* AgCd2GaSe4 [I-42m], at 300 K: ML-r²SCAN+rVV10 lattice contribution to thermal conductivity in the isotopically pure limit 1.4 W m⁻¹ K⁻¹
* monoclinic Y4AsP2 [C2/m]: ML-r2SCAN predicted band gap 0.0 eV
* orthorhombic Na2Mn2SnCl8 [Cmm2]: ML-r²SCAN+U and HSE06 ε_∞ 3.2
* tetragonal Tl2CoTe2NO9 [P4_2/mmc]: ML-r²SCAN+rVV10 bulk elastic modulus 133 GPa
* junction between InGaP (In content 93.75%) and gallium phosphide, coherently strained to (001)-oriented In0.125Al0.875As: ML-HSE06 with spin–orbit coupling (remark: this method failed a lab check) band offset CBM(GaP) − CBM(In0.9375Ga0.0625P) 0.1 eV
* tetragonal zirconium silicon sulfide (001)/rhombohedral germanium selenide (11-20): ML-r²SCAN+rVV10 with HSE06 band edges (remark: this method failed a lab check) Schottky barrier Φ_n 0.7 eV
* glassy Hf27.7Lu13.7O24N34.6: ML-r2SCAN (remark: a learned potential made the glass) static relative permittivity 23
* monoclinic InGe3As [Cc]: ML-r²SCAN+rVV10 modulus of rigidity (G) 39 GPa
* glassy tin indium tantalum zirconium oxide (Sn0.65In0.18Ta0.09Zr0.08O1.955): ML-r2SCAN (remark: a learned potential made the glass) static relative permittivity 16
* hexagonal tungsten diselenide (0001) on tetragonal neodymium oxybromide (001): ML-r²SCAN+rVV10 with HSE06 band edges (remark: 4f levels left out) band offset VBM(WSe2) − VBM(NdOBr) 2.7 eV
* trigonal La6MgSn2Se14 [P3], absolute temperature 300 K: ML-r2SCAN lattice contribution to thermal conductivity in the isotopically pure limit 1.0 W m⁻¹ K⁻¹
* glassy Se-Ge-As-S (20 at.% Ge, 19 at.% As and 11 at.% S, balance Se): ML-r²SCAN+D3 (remark: a learned potential made the glass) predicted energy gap excluding band tails 1.8 eV